| Crystal | Symmetry | Functional | Modulus of elasticity in shear [GPa] |
|---|---|---|---|
| Mg15MnSe3S13 | Cmc21 | ML-r2SCAN+rVV10 | 21.5 |
| MgPd₂Al₂ | C2/m | ML-r2SCAN meta-GGA | 46.0 |